Within ML-DFT (r2SCAN), WTiMgBa$_{3}$O$_{9}$ (P6$_{3}$mc, No. 186) is found to have a hole mass (along c) of 4.3 m_e.
Within ML-r2SCAN+rVV10, Bi$_{3}$SeCl$_{7}$ (P3m1, No. 156) is found to have a hole mass (along c) of 6.0 m_e.
Within ML-DFT (r2SCAN), Ba5CaSb2SeO14 (P2/c) is found to have a hole mass (along c) of 6.7 m_e.
ZrGd$_{2}$SrO$_{6}$ (R3, No. 146) was studied in ML-DFT (r2SCAN), where its hole mass (along c) equals 6.6 m_e.
Within ML-DFT (r2SCAN), Pa$_{2}$RbKB$_{4}$O$_{12}$ (P$\bar{3}$, No. 147) is found to have a hole mass (along c) of 5.2 m_e.
Within ML-DFT (r2SCAN), BiSrAsO$_{6}$ (P312, No. 149) is found to have a hole mass (along c) of 7.0 m_e.
Within ML-DFT (r2SCAN), K2Mo3As4O20 (C2/c) is found to have a hole mass (along c) of 10.0 m_e.
Within ML-DFT (r2SCAN), Ca3Si7Ag6O20 (P1) is found to have a hole mass (along c) of 5.3 m_e.
Within ML-r2SCAN+rVV10, Dy6Re2PtBrCl17 (Pna21) is found to have a hole mass (along c) of 6.8 m_e.
Within ML-r2SCAN+U, FeMoO4Br (P4/nmm) is found to have a hole mass (along c) of 5.3 m_e.
Within ML-DFT (r2SCAN), PdSeS$_{4}$ (Cmcm, No. 63) is found to have a hole mass (along c) of 0.99 m_e.
ZnCd$_{2}$S$_{3}$ (Cc, No. 9) was studied in ML-r2SCAN+rVV10, where its hole mass (along c) equals 1.04 m_e.
magnesium silicon arsenide (I$\bar{4}$2d, No. 122) was studied in ML-DFT (r2SCAN), where its hole mass (along c) equals 0.278 m_e.
Within ML-DFT (r2SCAN), RbAm(CO3)2 (C2/c) is found to have a hole mass (along c) of 11.3 m_e.
InTaMg$_{2}$BN$_{5}$ (P2/c, No. 13) was studied in ML-DFT (r2SCAN), where its hole mass (along c) equals 1.76 m_e.
Within ML-DFT (r2SCAN), zirconium molybdenum phosphate (Pbcn, No. 60) is found to have a hole mass (along c) of 9.8 m_e.